Predictions of a model fitted to DFT for materials that may not exist

compound  symmetry  system  theory  remark  result
Zn4Te3Se  P-43m  Ge on Zn's site  ML-r2SCAN+rVV10 with HSE06 band edges  further charges may be stable  transition level above valence band (+1/0) 0.84 eV
single-layer BiOI contacted by Sn(101)  -  -  ML-r2SCAN+rVV10  -  unrelaxed work of separation 0.27 J/m²
CuHg2InS4  Pmn21  N on S's site  ML-r2SCAN with HSE06 band edges  further charges may be stable  transition level above valence band (+1/0) 0.13 eV
Al0.625Ga0.375As0.375P0.625/Al0.4375Ga0.5625As0.5P0.5 heterostructure on a (001) GaP substrate  -  -  ML-HSE06 + SOC  this method failed a lab check  electron barrier from the first layer into the second 0.11 eV
amorphous S24As18Se58  -  -  an ML model of a learned potential  -  density 3.67 g/cm³
Hf2CrCu10Te12  Pmc21  -  ML-r2SCAN  -  formation energy -0.30 eV/atom
SrPdAuGe2  Cm  -  ML-r2SCAN  -  plasma frequency 4.85 eV
amorphous SrSiTaON (24.3 at.% Sr, 14.9 at.% Si, 3.4 at.% Ta, 47.1 at.% O and 10.3 at.% N)  -  -  ML-r2SCAN  a learned potential made the glass  formation energy -2.81 eV/atom
Tl5CrHg2Br12  P4_22_12  -  ML-r2SCAN+U+rVV10  -  mean electron effective mass 4.1 m_e
Li2Ca8O9  R-3m  at 300 K  ML-r2SCAN  -  isotopically pure lattice thermal conductivity 7.4 W/(m K)
La3Sn2  P4/mbm  -  ML-r2SCAN  -  plasma frequency 1.95 eV
amorphous titanium zinc oxide (Ti0.88Zn0.12O1.88)  -  -  ML-r2SCAN+rVV10  a learned potential made the glass  formation energy -3.15 eV/atom